Surrogate-model predictions

1. 4H-SiC, substitutional Al on the Si sublattice next to an extra, interstitial F atom: ML-predicted HSE06 binding energy of the 0 complex 1.04 eV